Estimates for ideal, clean interfaces

crystal; functional; remark; work of separation [J/m²]
film of YB2(10-11) on BaGeF6(10-10); estimated r2SCAN+rVV10; this method failed a lab check: work of separation; 0.89
film of HfS2(0001) on Bi2Se3(0001); estimated r2SCAN+rVV10; -; 0.23
film of TaO2(100) on V2AlC(0001); estimated r2SCAN+rVV10; -; 3.65
film of NbGa3(101) on monoclinic MoO2(10-1); estimated r2SCAN+rVV10; -; 2.47
Pm-3m YPd3(111) on Pm-3m TmAu(111); estimated r2SCAN+rVV10; -; 2.8
film of Ta4N5(100) on BaSnO3(100); estimated r2SCAN+rVV10; this method failed a lab check: work of separation; 2.81
film of Hf3AlN(001) on Sn(101); estimated r2SCAN+rVV10; -; 2.5
film of Ti2AlN(0001) on InSe(0001) (P63/mmc); estimated r2SCAN+rVV10; this method failed a lab check: work of separation; 2.34
film of RuO2(101) on TbTe(100); estimated r2SCAN+rVV10; -; 2.39
Ti(0001) on HfSi(210) (FeB structure); estimated r2SCAN+rVV10; this method has passed no lab check, and failed one on pairs that react; 3.85
Fm-3m CaSe(100) on I-43m Li3NbO4(100); estimated r2SCAN+rVV10; -; 0.54
film of ThTe(110) on Dy2O3(110); estimated r2SCAN+rVV10; this method failed a lab check: work of separation; 1.89